Estimates, from a fitted model

The material of interest, K₅SiF₉, has an ML-estimated surface electron affinity of -1.43 electron-volts.